Estimated by a model fitted to DFT

cubic ZnTe(111)B/β-BiF₃(100)
functional: ML-predicted r2SCAN+rVV10
work of separation (WoS): 0.78 J/m²

ilmenite-type CaSnO₃(011̄2)/hexagonal MoSe₂(0001)
functional: ML-predicted r2SCAN+rVV10
work of separation (WoS): 0.44 J/m²

TiAl3-type NbGa₃(001)/monoclinic Nb₆C₅(021)
functional: ML-predicted r2SCAN+rVV10
work of separation (WoS): 3.26 J/m²

body-centered cubic K(110)/sillenite-type Bi₁₂GeO₂₀(110)
functional: ML-predicted r2SCAN+rVV10
remark: this method failed a lab check: work of separation
work of separation (WoS): 1.11 J/m²

β-DyH₂(111)/orthorhombic ZrGe₂(001)
functional: ML-predicted r2SCAN+rVV10
work of separation (WoS): 1.7 J/m²

rhombohedral Fe₂O₃(0001)/rhombohedral SbI₃(0001)
functional: ML-predicted r2SCAN+rVV10
work of separation (WoS): 0.37 J/m²

Ce(111) in contact with orthorhombic perovskite-structured LaGaO₃(100)
functional: ML-predicted r2SCAN+rVV10
remark: this method failed a lab check: a work of adhesion's change between two substrates
interfacial cleavage energy: 2.45 J/m²

cubic Fe₄N(110)/scheelite-type SrZnF₄(001)
functional: ML-predicted r2SCAN+rVV10
remark: this method failed a lab check: work of separation
work of separation (WoS): 0.99 J/m²

cubic NaBr(100)/tetragonal Ca₂ZnN₂(001)
functional: ML-predicted r2SCAN+rVV10
work of separation (WoS): 0.35 J/m²

cubic TaN(100)/cubic CdSe(110)
functional: ML-predicted r2SCAN+rVV10
remark: this method failed a lab check: work of separation
work of separation (WoS): 1 J/m²

Fd-3m ScNi2(100) on Fm-3m PaN(100)
functional: ML-predicted r2SCAN+rVV10
work of separation (WoS): 3.37 J/m²

cubic SiC₂N₄(110)/cubic NaF(100)
functional: ML-predicted r2SCAN+rVV10
work of separation (WoS): 0.1 J/m²